{"formula": "ErPt2Al3", "sg": "P6/mmm", "case": "(11-20) surface", "xc": "ML-r²SCAN", "γ_surf [J/m^2]": 1.7}